# Learned estimates of DFT results (not simulated directly)

* amorphous S86Y14 oxide: ML-r²SCAN (remark: a learned potential made the glass) predicted bandgap with tail states 4.26 eV